Machine-learning estimates (not calculations):

According to ML-HSE06 + spin-orbit coupling, the Al₀.₆₈₇₅In₀.₃₁₂₅P₀.₈₁₂₅Sb₀.₁₈₇₅/GaSb₀.₃₇₅P₀.₆₂₅ interface on In₀.₀₆₂₅Al₀.₉₃₇₅P(001) has a predicted energy gap of GaP₀.₆₂₅Sb₀.₃₇₅ of 1.07 eV.